Bi6Ti3TeO18 in P1, N on O's site | ML-r2SCAN with HSE06 band edges (remark: further charges may be stable) | (0/−) CTL below the CBM: 2.3 eV
CdZn4Te4Se in Imm2, Li on Zn's site | ML-HSE06 (remark: further charges may be stable) | (0/−) CTL below the CBM: 2.0 eV
MgAs2 in #98, Ca-for-As substitution (Ca_As) | ML-HSE06 (remark: further charges may be stable) | (0/−) CTL below the CBM: 0.7 eV
AlLa3O6 in #36, Mg-for-Al substitution (Mg_Al) | ML-DD-RSH-CAM (remark: further charges may be stable) | (0/−) CTL below the CBM: 5.2 eV
yttrium selenide fluoride in #194, F self-interstitial (F_i) | ML-r2SCAN with HSE06 band edges (remark: further charges may be stable) | (0/−) CTL below the CBM: 2.3 eV
NaTmS2O8 in #11, antisite S on the Tm sublattice (S_Tm) | ML-r2SCAN with HSE06 band edges (remark: further charges may be stable; 4f levels left out) | (0/−) CTL below the CBM: 4.3 eV
BNH2 in #51, Fe-for-B substitution (Fe_B) | ML-r2SCAN with HSE06 band edges (remark: further charges may be stable) | (0/−) CTL below the CBM: 1.9 eV
CuP2Se in #61, Au-for-Se substitution (Au_Se) | ML-r2SCAN+rVV10 with HSE06 band edges (remark: further charges may be stable) | (0/−) CTL below the CBM: 0.9 eV
BaGaSnH in P3m1, K on Ba's site | ML-DD-RSH-CAM (remark: further charges may be stable) | (0/−) CTL below the CBM: 0.8 eV
SnLa3CsF12 in #123, Mg-for-La substitution (Mg_La) | ML-r2SCAN with HSE06 band edges (remark: further charges may be stable) | (0/−) CTL below the CBM: 4.2 eV
ScAlO3 in #185, Zr-for-Sc substitution (Zr_Sc) | ML-DD-RSH-CAM (remark: further charges may be stable) | (0/−) CTL below the CBM: 0.8 eV
PdZr2S6 in #12, Ta-for-Zr substitution (Ta_Zr) | ML-HSE06 (remark: further charges may be stable) | (0/−) CTL below the CBM: 0.0 eV
Sr3As4 in #43, C-for-As substitution (C_As) | ML-r2SCAN+rVV10 with HSE06 band edges (remark: further charges may be stable) | (0/−) CTL below the CBM: 0.2 eV
phosphoric anhydride in #62, C-for-O substitution (C_O) | ML-DD-RSH-CAM (remark: further charges may be stable) | (0/−) CTL below the CBM: 3.7 eV
GaAlSb2 in I-42d, Mg on Al's site | ML-HSE06 (remark: further charges may be stable) | (0/−) CTL below the CBM: 1.4 eV
Zn2GeSiP4 in #82, Nb-for-Si substitution (Nb_Si) | ML-HSE06 (remark: further charges may be stable) | (0/−) CTL below the CBM: 0.4 eV